Surrogate-model predictions

compound	symmetry	system	functional	result
ordered Hf0.5Zr0.5O2	Pc	substitutional Sc on the Hf site adjacent to substitutional Ca on the Zr site, an ordered alloy	ML-estimated DFT-HSE06	binding energy (Ca(Zr)^0 + Sc(Hf)^1+ ⇌ (Ca(Zr)-Sc(Hf))^1+, energy released on pairing) 0.96 eV
monoclinic Ga2O3	-	substitutional Si on the Ga site adjacent to substitutional Ag on the Ga site	ML-predicted DFT-HSE06	binding energy (Ag(Ga)^2- + Si(Ga)^1+ ⇌ (Ag(Ga)-Si(Ga))^1-, energy released on pairing) 0.98 eV
zircon-type O4SiZr	-	substitutional Sr on the Si site adjacent to substitutional N on the O site	ML-DFT-HSE06	binding energy (neutral defects, energy released on pairing) 1.98 eV
m-O2Zr	-	N interstitial defect adjacent to a H interstitial defect	surrogate DFT-HSE06	binding energy (H(i)^1+ + N(i)^2- ⇌ (H(i)-N(i))^1-, energy released on pairing) 1.16 eV